Surrogate-model predictions

With ML-predicted r2SCAN+rVV10, we obtain for a film of Ir(001) on PdSi(111) (remark: this method has passed no lab check, and failed one on pairs that react) a work of separation W_sep of 4.7 J/m². Calculations on a film of Pb(111) on Al-ended Nb2AlC(0001) with ML-predicted r2SCAN+rVV10 (remark: this method has passed no lab check, and failed one on pairs that react) yield a work of separation W_sep of 1.6 J/m². Calculations on Im-3m Fe(110) on Pm-3m Ti3AlN(110) with ML-predicted r2SCAN+rVV10 yield a work of separation W_sep of 4.7 J/m². Calculations on a Nb3S4(10-10) (P63/m)/ErSb(100) (Fm-3m) junction with ML-predicted r2SCAN+rVV10 yield a work of separation W_sep of 1.2 J/m². With ML-predicted r2SCAN+rVV10, we obtain for a Re(10-10) (P63/mmc)/Sc2Te3(001) (Fddd) junction (remark: this method failed a lab check: work of separation) a work of separation W_sep of 1.5 J/m². Calculations on P4/nmm PrOCl(001) on P-4m2 HgCdTe2(001) [zincblende (100)] with ML-predicted r2SCAN+rVV10 yield a work of separation W_sep of 0.2 J/m². Calculations on a MgV2O6(001) (C2/m)/Na3As(10-10) (P63/mmc) junction with ML-predicted r2SCAN+rVV10 yield a work of separation W_sep of 0.6 J/m². With ML-predicted r2SCAN+rVV10, we obtain for a Zr5Ge3(10-10) (P63/mcm)/Hf(0001) (P63/mmc) junction a work of separation W_sep of 3.8 J/m². Calculations on a MgO(100) (Fm-3m)/ScF3(110) (Pm-3m) junction with ML-predicted r2SCAN+rVV10 yield a work of separation W_sep of 0.5 J/m². Calculations on P63mc AlN(11-20) on I-42m NiSi3P4(100) with ML-predicted r2SCAN+rVV10 yield a work of separation W_sep of 1.1 J/m². With ML-predicted r2SCAN+rVV10, we obtain for a Re(0001) (P63/mmc)/ZnS(0001)B (P63mc) junction (remark: this method failed a lab check: work of separation) a work of separation W_sep of 2.5 J/m². Calculations on a Ta(110) (Im-3m)/PbO(100) (Pbcm) junction with ML-predicted r2SCAN+rVV10 (remark: this method failed a lab check: work of separation) yield a work of separation W_sep of 0.8 J/m².